Properties predicted by machine learning for real and hypothetical materials (not simulated directly)

[ML-r²SCAN+rVV10] NaTlZrBr6 [P-31c, No. 163]: mean electron mass = 2.8 m_e
[ML-r²SCAN] Ba2V2RhPbF21 [P21, No. 4]: mean electron mass = 16.0 m_e
[ML-r²SCAN] KCa4SbO7 [P63mc]: mean electron mass = 0.50 m_e
[ML-r²SCAN+U] Sr2CoTeO6 [R-3, No. 148]: mean electron mass = 0.44 m_e
[ML-r²SCAN+rVV10] NbOF3 [Cmcm, No. 63]: mean electron mass = 0.61 m_e
[ML-r²SCAN] Fr2NaAlF6 [Fm-3m]: mean electron mass = 0.40 m_e
[ML-r²SCAN+rVV10] Cs2ThCl6 [Fm-3m]: mean electron mass = 10.7 m_e
[ML-r²SCAN] Dy9Be2Cr3CdS21 [P63mc]: mean electron mass = 3.5 m_e
[ML-r²SCAN] LiIrWO4(SO4) [C2]: mean electron mass = 1.65 m_e
[ML-r²SCAN] Cu2ZnMo2O8 [R3, No. 146]: mean electron mass = 2.9 m_e
[ML-r²SCAN+rVV10] Ba4SiAs4 [P42/nmc]: mean electron mass = 0.69 m_e
[ML-r²SCAN] Na2Zn2O3 [I41/amd]: mean electron mass = 0.32 m_e
[ML-r²SCAN+rVV10, without spin-orbit coupling, over all directions] Y3AgGeSe7 [P63, No. 173]: mean electron mass = 0.62 m_e
[ML-r²SCAN+U] BaSr3Al2Mo2O12 [P-1]: mean electron mass = 1.61 m_e
[ML-r²SCAN] ordered Ca0.25Sr2.75AlO4F [P422, No. 89]: mean electron mass = 0.46 m_e
[ML-r²SCAN+rVV10] W(PO4)2 [P63mc, No. 186]: mean electron mass = 1.45 m_e
[ML-r²SCAN+rVV10] Ca4MnO5 [I4/m, No. 87]: mean electron mass = 0.74 m_e
[ML-r²SCAN] LiBaB9O15 [R3c, No. 161]: mean electron mass = 0.65 m_e
[ML-r²SCAN] CuSc2O4 [P212121]: mean electron mass = 12.1 m_e
[ML-r²SCAN] Rb3Na3Re2Tc4O24 [P2]: mean electron mass = 20.4 m_e
[ML-r²SCAN] PbCuScSe3 [Cmcm, No. 63]: mean electron mass = 0.69 m_e
[ML-r²SCAN+U+rVV10] Mo2Cl5 [P-1]: mean electron mass = 17.1 m_e
[ML-r²SCAN] Cs2Sn(ClO3)6 [R-3]: mean electron mass = 3.9 m_e
[ML-r²SCAN+rVV10] Ac7TlPb2Se7Cl12 [Pnma]: mean electron mass = 1.20 m_e
[ML-r²SCAN, without spin-orbit coupling, over all directions] Mg2AlTaN4 [Pc, No. 7]: mean electron mass = 1.12 m_e
[ML-r²SCAN+rVV10] NaBa2AcTe4 [R-3, No. 148]: mean electron mass = 0.49 m_e
[ML-r²SCAN] Ba2Sr2CuAsS3 [P63/mmc, No. 194]: mean electron mass = 0.52 m_e
[ML-r²SCAN+U] La2MnRhO6 [C2/m, No. 12]: mean electron mass = 1.52 m_e
[ML-r²SCAN+rVV10] Zn7CoSe8 [F-43m, No. 216]: mean electron mass = 2.27 m_e
[ML-r²SCAN+rVV10] ScIrCl6 [C2, No. 5]: mean electron mass = 3.3 m_e
[ML-r²SCAN] Rb5ZnGeBr3 [Aea2, No. 41]: mean electron mass = 0.46 m_e
[ML-r²SCAN] Na2BeGeAs2 [P3m1, No. 156]: mean electron mass = 0.38 m_e